# ML estimates

[ML-r2SCAN meta-GGA] TaB2Se (space group R-3m, no. 166): imaginary part of the dielectric constant due to interband transitions at 5 eV = 9.5
[ML-r²SCAN+rVV10 with HSE06 band edges] Y3Ge5 (010)/CdP2 (100) Schottky contact (remark: this method failed a lab check): φ_Bp = 1.08 eV
[ML-r2SCAN meta-GGA] ScInZn3Se6 (space group R3, no. 146): widest phononic band gap = 10 1/cm
[ML-r2SCAN meta-GGA] Ba2MgO3 (space group Cc, no. 9), at 300 K: heat-capacity-weighted anharmonic linewidth-to-frequency ratio in percent = 4.25